| formula | space group | functional | hole-band spin splitting [meV] |
|---|---|---|---|
| CuKPaSe3 | Cmcm, orthorhombic | ML-r2SCAN+SOC | 0.01 |
| S14H16N14Zn | C2/m | ML-r2SCAN+SOC | 0.00 |
| BrF11SnTa | C2/m, monoclinic | ML-r2SCAN+SOC | 0.00 |
| AsBr2Ca3Cl | P4/mmm, tetragonal | ML-r2SCAN+SOC | 0.00 |
| CuGa2O4 | C2/m, monoclinic | ML-r2SCAN+SOC | 0.00 |
| Be2Se3TeZn2 | C2, monoclinic | ML-r2SCAN+SOC | 0.30 |
| BiGa2O6Y | C2/c, monoclinic | ML-r2SCAN+SOC | 0.00 |
| AgF4Rh | P3, trigonal | ML-r2SCAN+SOC | 31.38 |